Surrogate-model predictions

With ML-estimated HSE, we obtain for a Si vacancy defect complexed with an Al-for-Ge substitution in zinc blende SiGe (#216) (compositionally ordered alloy) a pairing energy for (Al_Ge-Vac_Si)^{×} formed from Al_Ge′ + Vac_Si^{•} (positive means attraction) of 1 eV.
Calculations on H at an interstitial site complexed with a Sn-for-Hf substitution in baddeleyite-type HfO2 with ML-estimated HSE yield a pairing energy for Fermi level at the conduction band minimum (positive means attraction) of -0.14 eV.
With surrogate HSE, we obtain for Cu on Ga's site next to interstitial Cu in wurtzite GaN (P63mc) a pairing energy for (Cu_Ga-Cu_i)′ formed from Cu_Ga′′ + Cu_i^{•} (positive means attraction) of 1.83 eV.
Calculations on a La-for-Ga substitution complexed with a Ga-on-As antisite defect in gallium arsenide GaAs with estimated HSE yield a pairing energy for (Ga_As-La_Ga)′ formed from Ga_As′ + La_Ga^{×} (positive means attraction) of 0.21 eV.
With ML-estimated HSE, we obtain for Lu on Zr's site next to S on O's site in HfZrO4 (Pc) (an ordered alloy) a pairing energy for (Lu_Zr-S_O)^{•••} formed from Lu_Zr′ + S_O^{••••} (positive means attraction) of 0.9 eV.
With ML-HSE, we obtain for Fe on C's site next to Sb on Si's site in 3C-SiC (F-43m) a pairing energy for (Fe_C-Sb_Si)^{•} formed from Fe_C^{×} + Sb_Si^{•} (positive means attraction) of 0.31 eV.
With ML-predicted HSE, we obtain for Cu on Al's site next to interstitial Be in α-Al2O3 (R-3c) a pairing energy for (Cu_Al-Be_i)^{••} formed from Cu_Al^{×} + Be_i^{••} (positive means attraction) of 0.73 eV.
Calculations on H at an interstitial site complexed with an Y-for-B substitution in c-BN with estimated HSE yield a pairing energy for (Y_B-H_i)′ formed from Y_B^{×} + H_i′ (positive means attraction) of 0.87 eV.
Calculations on K at an interstitial site complexed with a substitutional As atom in Ge with ML-predicted HSE yield a pairing energy for Fermi level at the conduction band minimum (positive means attraction) of 0.11 eV.
With estimated HSE, we obtain for Co at an interstitial site complexed with a substitutional As atom in Si a pairing energy for (As_Si-Co_i)^{•} formed from As_Si^{•} + Co_i^{×} (positive means attraction) of -0.08 eV.
With estimated HSE, we obtain for the Ga self-interstitial complexed with a B-for-Ga substitution in β-Ga2O3 a pairing energy for Fermi level in the middle of the gap (positive means attraction) of 1.6 eV.
Calculations on Li at an interstitial site complexed with Co at an interstitial site in aluminum nitride AlN with ML-HSE yield a pairing energy for neutral defects (positive means attraction) of 1.51 eV.